These calculated values have been blurred a little, so none is exact

compound	space group	system	method	remark	result
ZnS	F-43m	Hf migration by the interstitial mechanism, zinc-blende, charge +2	approximate HSE06	-	migration barrier (in all three dimensions) 1.11 eV
GaAs	F-43m	W migration by the interstitial mechanism, zinc-blende, charge +2, unpaired electrons: 2	approximate r²SCAN	The search reached its limit of time before it had tried every likely hop, so a lower path is likelier than usual; If the spin changes on the way, to 4 unpaired electrons, the barrier in r2SCAN could be as low as 1.17 eV; If the spin changes on the way, to 4 unpaired electrons, the barrier in HSE06 could be as low as 1.24 eV	migration barrier (in all three dimensions) 0.95 eV
GaSb	F-43m, No. 216	interstitial Ar (Ar_i) diffusion, zinc-blende, neutral	approximate HSE06	-	migration barrier (in all three dimensions) 1.69 eV
HfO2	P2_1/c, No. 14	migration of the La_Hf–V_Hf pair, monoclinic, -5 charge state	approximate r²SCAN	-	migration barrier (along [0 0 1]) 2.47 eV